Estimates, from a fitted model

The ML-estimated band gap of cesium vanadium sulfide (Cs₅V₅S₁₂) is 0.93 eV (room temperature).
Regarding zinc mercury selenide (Zn₀.₃₈Hg₀.₆₂Se), its ML-estimated band gap energy is 0.9 electron volts.
props['barium gadolinium cobalt oxide (Ba₀.₆GdCo₀.₄O₂.₉₆₈)']['ML-estimated band gap'] = '1.88 electron-volts'
Typical ML-estimated band gap of ScTlS₀.₅O₁.₅: 1.49 electronvolts